As a reference point, PuCo5 [P6/mmm] has an ML-estimated atomic volume of 13.6 Å³.